ML-r2SCAN+rVV10 predicts that Rh(111) on Pd2Si(10−11) (Fe2P structure) (remark: this method failed a lab check) has a work of separation (WoS) of 3.5 J/m2.
ML-r2SCAN+rVV10 predicts that a Ca(111) coating on TiO2-terminated SrTiO3(001) (cubic perovskite structure) (remark: this method failed a lab check) has a work of separation (WoS) of 2.4 J/m2.
ML-r2SCAN+rVV10 predicts that a TiAl(101) coating on RhSi(110) (FeSi structure) (remark: this method failed a lab check) has a work of separation (WoS) of 3.3 J/m2.
ML-r2SCAN+rVV10 gives a Rh(111) coating on TaN-terminated TaN(10−11) (tungsten carbide structure) (remark: this method failed a lab check) a work of separation (WoS) of 4.2 J/m2.
ML-r2SCAN+rVV10 gives a Nb(110) coating on YB-terminated YB2(11−21) (aluminium diboride structure) (remark: this method failed a lab check) a work of separation (WoS) of 3.7 J/m2.
ML-r2SCAN+rVV10 predicts that an Al3Sc(111) coating on BaF2(110) (fluorite structure) (remark: this method failed a lab check) has a work of separation (WoS) of 0.5 J/m2.
ML-r2SCAN+rVV10 gives a Zn(0001) coating on MoO2(100) (tugarinovite structure) (remark: this method failed a lab check) a work of separation (WoS) of 0.9 J/m2.
ML-r2SCAN+rVV10 predicts that a Re(0001) coating on YB2(10−11) (aluminium diboride structure) (remark: this method failed a lab check) has a work of separation (WoS) of 3.5 J/m2.
ML-r2SCAN+rVV10 gives a CuZn(110) coating on AlF3(10−10) (rhombohedral trifluoride structure) (remark: this method failed a lab check) a work of separation (WoS) of 0.2 J/m2.
ML-r2SCAN+rVV10 predicts that Ru(0001) on CaO(001) (rock salt structure) (remark: this method failed a lab check) has a work of separation (WoS) of 1.0 J/m2.
ML-r2SCAN+rVV10 gives Ir(111) on Si-ended CoSi(111) (FeSi structure) (remark: this method failed a lab check) a work of separation (WoS) of 4.1 J/m2.
ML-r2SCAN+rVV10 gives an Au(001) coating on Al-terminated Ta2AlC(0001) (211 MAX structure) (remark: this method failed a lab check) a work of separation (WoS) of 3.5 J/m2.
ML-r2SCAN+rVV10 gives an Al(111) coating on Ti-terminated Ti3AlC2(0001) (312 MAX structure) (remark: this method failed a lab check) a work of separation (WoS) of 3.7 J/m2.
ML-r2SCAN+rVV10 predicts that a Pt(001) coating on Ti-terminated Ti2SC(0001) (211 MAX structure) (remark: this method failed a lab check) has a work of separation (WoS) of 6.1 J/m2.
ML-r2SCAN+rVV10 predicts that a Pd(111) coating on MgB2(10−11) (aluminium diboride structure) (remark: this method failed a lab check) has a work of separation (WoS) of 3.8 J/m2.
ML-r2SCAN+rVV10 predicts that Sb(0001) on Ti5Si3(10−10) (Mn5Si3 structure) (remark: this method failed a lab check) has a work of separation (WoS) of 1.4 J/m2.
ML-r2SCAN+rVV10 predicts that K(110) on LaInO3(001) (orthorhombic perovskite structure) (remark: this method failed a lab check) has a work of separation (WoS) of 0.8 J/m2.
ML-r2SCAN+rVV10 gives a TiAl(101) coating on RuB2(110) (ruthenium diboride structure) (remark: this method failed a lab check) a work of separation (WoS) of 4.2 J/m2.
ML-r2SCAN+rVV10 gives a Nb(110) coating on C(111) (diamond structure) (remark: this method failed a lab check) a work of separation (WoS) of 2.9 J/m2.
ML-r2SCAN+rVV10 predicts that an Ag(001) coating on Na2O(111) (antifluorite structure) (remark: this method failed a lab check) has a work of separation (WoS) of 0.5 J/m2.
ML-r2SCAN+rVV10 predicts that an Ag(001) coating on MoO3(100) (molybdite structure) (remark: this method failed a lab check) has a work of separation (WoS) of 0.8 J/m2.
ML-r2SCAN+rVV10 predicts that Sn(100) on NaF(001) (rock salt structure) (remark: this method failed a lab check) has a work of separation (WoS) of 0.2 J/m2.
ML-r2SCAN+rVV10 gives a Ru(0001) coating on Li2O(111) (antifluorite structure) (remark: this method failed a lab check) a work of separation (WoS) of 0.7 J/m2.
ML-r2SCAN+rVV10 gives a Sr(111) coating on SiO2(110) (rutile structure) (remark: this method failed a lab check) a work of separation (WoS) of 1.8 J/m2.
ML-r2SCAN+rVV10 gives a Pd(001) coating on Mo2N(101) (anti-anatase structure) (remark: this method failed a lab check) a work of separation (WoS) of 3.7 J/m2.
ML-r2SCAN+rVV10 gives a Cr(110) coating on Ni2Si(210) (Co2Si structure) (remark: this method failed a lab check) a work of separation (WoS) of 4.2 J/m2.
ML-r2SCAN+rVV10 gives Pb(001) on HfN(110) (rock salt structure) (remark: this method failed a lab check) a work of separation (WoS) of 1.8 J/m2.
ML-r2SCAN+rVV10 gives an Au(001) coating on VN(110) (rock salt structure) (remark: this method failed a lab check) a work of separation (WoS) of 2.2 J/m2.
ML-r2SCAN+rVV10 predicts that a TiAl(101) coating on BaO-terminated BaSnO3(001) (cubic perovskite structure) (remark: this method failed a lab check) has a work of separation (WoS) of 1.0 J/m2.
ML-r2SCAN+rVV10 gives a Cu(001) coating on TiSi(110) (FeB structure) (remark: this method failed a lab check) a work of separation (WoS) of 2.9 J/m2.
ML-r2SCAN+rVV10 predicts that an AgMg(110) coating on La2SiO5(−101) (X1 oxyorthosilicate structure) (remark: this method failed a lab check) has a work of separation (WoS) of 1.0 J/m2.
ML-r2SCAN+rVV10 gives a Bi(0001) coating on NaCl(001) (rock salt structure) (remark: this method failed a lab check) a work of separation (WoS) of 0.2 J/m2.